Surrogate-model predictions

Crystal & Symmetry & System & Theory & Result \\
\hline
C & Fd-3m & 1NN complex of one Ti atom in place of a host C atom with S on the C sublattice & surrogate HSE06 & stabilization energy of the pair in S_C(0) + Ti_C(-1) → S_C–Ti_C(-1) 1.94 eV \\
monoclinic ZrO2 & P21/c & nearest-neighbour configuration of a single Hf atom replacing Zr and a single As atom replacing Zr & ML-estimated HSE06 & neutral complex dissociation energy 0.01 eV \\
alpha-quartz SiO2 & - & Ge substituting for Si paired with a Re_Si substitution & estimated HSE06 & binding energy of the neutral pair 0.13 eV \\
zinc-blende InP & - & Ga at a P site paired with a Se atom occupying a P site & ML-predicted HSE06 & association energy for Ga_P(+1) + Se_P(+1) → Ga_P–Se_P(+2) -0.09 eV \\
cubic In2O3 & - & Fe_i interstitial beside a Nb_In substitution & surrogate HSE06 & binding energy for Nb_In(+2) + Fe_i(+1) → Nb_In–Fe_i(+3) -0.77 eV \\
zinc-blende GaP & F-43m & Hf at a site normally held by Ga as a nearest neighbour of the N_P substitutional defect & estimated HSE06 & energy gain upon Hf_Ga(+1) + N_P(0) + e⁻ → Hf_Ga–N_P(0) 0.41 eV \\
hafnon, HfSiO4 & - & W at a site normally held by Si next to the Sc-on-Hf substitution & ML-estimated HSE06 & binding energy associated with Sc_Hf(-1) + W_Si(+1) → Sc_Hf–W_Si(0) 0.5 eV \\
zinc-blende GaSb & - & N_Sb-Nb_Ga pair & ML-HSE06 & fixed-charge binding energy for N_Sb(0) + Nb_Ga(0) → N_Sb–Nb_Ga(0) 0.4 eV \\
monoclinic HfO2 & - & Fe occupying one Hf site with Hf on the O sublattice as its nearest neighbour & surrogate HSE06 & complex binding energy with E_F at mid-gap 3.21 eV \\
HfZrO4 & Pc & complex of Sb substituting for Zr and Y in place of one Zr atom, an ordered alloy & surrogate HSE06 & binding energy (positive if they attract) (Sb_Zr(-1) + Y_Zr(-1) → Sb_Zr–Y_Zr(-2)) -0.06 eV \\
2H-WSe2 & P63/mmc & N on Se's site next to interstitial vanadium (V, which isn't a vacancy) & estimated HSE06 & E$_{bind}$ (isolated defects minus complex) for (N$_\text{Se}$–vanadium$_\text{i}$)$^{×}$ from N$_\text{Se}$′ + vanadium$_\text{i}^{•}$ 0.93 eV \\
monoclinic Ga2O3 & - & nearest-neighbour configuration of an extra Na atom between lattice sites and substitutional Fe on the Ga site & ML-predicted HSE06 & complex binding energy with E_F at the host's own trapped hole's level -0.26 eV \\
rutile TiO2 & - & complex of substitutional Br on the O sublattice and interstitial Ni & surrogate HSE06 & binding energy (Fermi level at mid-gap) -0.01 eV \\
cubic CdTe & - & C_Te-Li_Cd complex & ML-predicted HSE06 & binding energy (positive if they attract) (C_Te(-2) + Li_Cd(-1) → C_Te–Li_Cd(-3)) -0.76 eV \\
wurtzite GaN & - & substitutional Mo on the Ga site paired with the Si_N substitutional defect at nearest-neighbour distance & surrogate HSE06 & pair binding energy (Mo_Ga(+1) + Si_N(-1) → Mo_Ga–Si_N(0)) 1.37 eV \\
rutile SnO2 & P42/mnm & C on Sn's site next to a vacancy of Sn & ML-predicted HSE06 & fixed-charge binding energy for C_Sn(0) + v_Sn(-3) → C_Sn–v_Sn(-3) 1.5 eV \\